According to ML-r2SCAN+rVV10 with HSE06 band edges, I4/mmm MoSi2(001) on I4/mmm Ba2SnO4(001), fit 2 (remark: this method failed a lab check) has an electron barrier of 1.00 eV. At the ML-r2SCAN+rVV10 with HSE06 band edges level, P42/mnm IrO2(100) on R-3m RbPrTe2(10-14) (remark: this method failed a lab check; 4f levels left out) shows an electron barrier of 1.06 eV.